Estimated by a model fitted to DFT

Formula; Theory; Work of separation [J/m²]
I4/mcm Ba3SiO5(110) on R-3 CaPtF6(01-12); surrogate r2SCAN+rVV10; 1.3
Fd-3m YIr2(100) on I4/mcm Zr2Si(101); surrogate r2SCAN+rVV10; 4.5